Properties predicted by machine learning for known or invented materials (not calculations)

ML-r2SCAN+rVV10 with HSE06 band edges run on orthorhombic Ba2ZnBi2 (010) contacted by rhombohedral Sb (01-15) (remark: this method failed a lab check) finished: E_c − E_F at the interface = 0.31 eV
ML-r2SCAN+rVV10 with HSE06 band edges run on orthorhombic BeSiN2 (100) contacted by fcc Pt (100) (remark: this method failed a lab check) finished: E_c − E_F at the interface = 4.08 eV
ML-r2SCAN+rVV10 with HSE06 band edges run on cubic AlAs (110) contacted by cubic CoSi (110) (remark: this method failed a lab check) finished: E_c − E_F at the interface = 0.82 eV
ML-r2SCAN+rVV10 with HSE06 band edges run on orthorhombic LaAlO3 (110) contacted by cubic Mo3Ga (111) (remark: this method failed a lab check) finished: E_c − E_F at the interface = 1.61 eV
ML-r2SCAN+rVV10 with HSE06 band edges run on orthorhombic La3TaO7 (110) contacted by cubic PdCu3 (100) (remark: this method failed a lab check) finished: E_c − E_F at the interface = 2.38 eV
ML-r2SCAN+rVV10 with HSE06 band edges run on chalcopyrite AgGaTe2 (101) contacted by rhombohedral Zr3O (0001) (remark: this method failed a lab check) finished: E_c − E_F at the interface = 0.44 eV
ML-r2SCAN+rVV10 with HSE06 band edges run on hexagonal YCuO2 (10-10) contacted by L12 NbRh3 (110) (remark: this method failed a lab check) finished: E_c − E_F at the interface = 1.85 eV
ML-r2SCAN+rVV10 with HSE06 band edges run on Fm-3m Cu(111) on I-42d CuAlS2(101) (remark: this method failed a lab check) finished: E_c − E_F at the interface = 1.72 eV